Calculated results with some random noise added

Q: What does approximate hybrid DFT (HSE06) give for a defect pair of O on the S site and a W vacancy defect in 2H-WS₂ (remark: O_S–v_W(-3) may not be converged)?
A: The transition level above valence band (-2/-3) is 1.23 eV.

Task: estimate the approximate hybrid DFT (HSE06) result for Fe on Ga's site next to Li on Ga's site in wurtzite GaN in P63mc.
Answer: transition level above valence band (-1/-2) 1.34 eV

Task: estimate the approximate hybrid DFT (HSE06) result for a defect pair of a Ge substitutional and an O substitutional in C in Fd3̄m.
Answer: transition level above valence band (-1/-2) 4.96 eV

Q: What does approximate hybrid DFT (HSE06) give for a defect pair of F on the O site and Y on the La site in hexagonal La₂O₃ in P3̄m1?
A: The transition level above valence band (+1/-1) is 4.58 eV.

Q: What does approximate hybrid DFT (HSE06) give for a defect pair of B on the Si site and a C antisite on the Si site in 4H-SiC?
A: The transition level above valence band (0/-1) is 0.91 eV.

Task: estimate the approximate hybrid DFT (HSE06) result for a defect pair of Ca on the Al site and Hf on the Al site in alpha-Al₂O₃ in R3̄c.
Answer: transition level above valence band (-1/-2) 7.72 eV

Task: estimate the approximate hybrid DFT (HSE06) result for a defect pair of Ca on the Hf site and Li in an interstitial position in m-HfO₂ (remark: at or just beyond a band edge in HSE06).
Answer: transition level above valence band (-1/-2) 5.88 eV

Q: What does approximate hybrid DFT (HSE06) give for F on O's site next to a vacancy of O in alpha-quartz SiO2 in P3221 (remark: F_O–v_O(+3) may not be converged)?
A: The transition level above valence band (+3/+1) is 2.14 eV.

Q: What does approximate hybrid DFT (HSE06) give for N on P's site next to a vacancy of Ga in zinc-blende GaP in F-43m (remark: N_P–v_Ga can rearrange into a lower defect)?
A: The transition level above valence band (-2/-3) is 0.86 eV.

Q: What does approximate hybrid DFT (HSE06) give for a defect pair of In on the Ga site and interstitial O in monoclinic Ga₂O₃?
A: The transition level above valence band (0/-2) is 2.65 eV.

Q: What does approximate hybrid DFT (HSE06) give for N on O's site next to Si on Al's site in rhombohedral LaAlO3 in R-3c?
A: The transition level above valence band (+1/0) is 1.83 eV.

Q: What does approximate hybrid DFT (HSE06) give for O on the F site in CaF₂ in Fm3̄m (remark: the host may rearrange around O_F(+2); the host may rearrange around O_F(+1))?
A: The transition level above valence band (+2/+1) is 0.85 eV.

Q: What does approximate hybrid DFT (HSE06) give for an O vacancy defect in wurtzite ZnO in P6₃mc?
A: The transition level above valence band (+2/0) is 1.36 eV.

Task: estimate the approximate hybrid DFT (HSE06) result for Mg on the Zr site in monoclinic ZrO₂ in P2₁/c (remark: the host may rearrange around Mg_Zr(+1)).
Answer: transition level above valence band (+1/0) 1.26 eV

Q: What does approximate hybrid DFT (HSE06) give for a defect pair of F on the O site and Ta on the Hf site in HfZrO₄ in Pc (an ordered alloy)?
A: The transition level above valence band (+2/+1) is 4.21 eV.

Task: estimate the approximate hybrid DFT (HSE06) result for a defect pair of Ge on the Y site and Hf on the Y site in cubic Y₂O₃ in Ia3̄.
Answer: transition level above valence band (+2/0) 3.19 eV

Task: estimate the approximate hybrid DFT (HSE06) result for C on P's site next to Zn on In's site in zinc-blende InP in F-43m (remark: C_P–Zn_In(+3) has rearranged away from the named sites; C_P–Zn_In(+2) can rearrange into a lower defect; the host may rearrange around C_P–Zn_In(+2); at or just beyond a band edge in HSE06).
Answer: transition level above valence band (+3/+2) 0.41 eV

Task: estimate the approximate hybrid DFT (HSE06) result for a defect pair of a Hf vacancy defect and H in an interstitial position in HfSiO₄ in I4₁/amd.
Answer: transition level above valence band (-1/-3) 1.87 eV